1. CaZrP₂O₈ in C2/m: ML-r²SCAN optical dielectric constant 2.98
2. In₂HgTe₄ in I4̄: ML-r²SCAN optical dielectric constant 9.6
3. Fr4Na2VFe2F16 in R-3m: ML-HSE optical dielectric constant 2.32
4. SrGeRuO₅ in C2/c: ML-r²SCAN r2SCAN-calculated ε_inf 6.67
5. Sc4BeZn3Sn2O12 in Cmcm: ML-r²SCAN r2SCAN-calculated ε_inf 4.68
6. Nb₂TiO₆ in C2/m: ML-HSE optical dielectric constant 8.6
7. strontium monoaluminate in Ama2: ML-r²SCAN optical dielectric constant 2.73
8. Ca₄RbB₃N₆ in Im3̄m: ML-r²SCAN r2SCAN-calculated ε_inf 3.90
9. Cr₈VZr₇Ge₈O₄₈ in P3̄1m: ML-HSE optical dielectric constant 5.47
10. SnMgSrF₆ in P2₁: ML-r²SCAN optical dielectric constant 2.58
11. Al₃LiK₂F₁₂ in Pma2: ML-HSE optical dielectric constant 1.89
12. potassium dithionate in P321: ML-r²SCAN r2SCAN-calculated ε_inf 2.20
13. Ba3MoO6 in P21/c: ML-r2SCAN+U and HSE06 optical dielectric constant 4.28
14. Al₃InS₄ in P2/m: ML-HSE optical dielectric constant 5.61
15. Mo₄ErK₅O₁₆ in C2/c: ML-HSE optical dielectric constant 2.89
16. Th₄La₂O₁₁ in Cm: ML-HSE optical dielectric constant 4.11
17. Ca2Al2GeO7 in P21: ML-HSE optical dielectric constant 2.82
18. Nd2Y5Mo2SeO14 in Fdd2: ML-r²SCAN optical dielectric constant 4.92
19. Ho₁₃Li₁₄F₅₃ in P1: ML-r2SCAN0 optical dielectric constant 2.13
20. MgNi7O8 in P3m1: ML-r²SCAN r2SCAN-calculated ε_inf 5.32
21. Na2WO4 in Fd-3m: ML-r²SCAN optical dielectric constant 2.76
22. Ni₂TiGeO₆ in P1: ML-HSE optical dielectric constant 4.74
23. LaCaNS in P1: ML-r²SCAN r2SCAN-calculated ε_inf 6.01
24. MnZr₃Ba₄O₁₂ in R3m: ML-HSE optical dielectric constant 4.65